Q: What does ML-r2SCAN meta-GGA give for Mg5V6CrPt2Au (space group No. 62)?
A: The bulk modulus is 99 GPa.

Task: estimate the ML-r2SCAN+rVV10 result for KNaSr3Cl8 (space group No. 14).
Answer: bulk modulus 25.5 GPa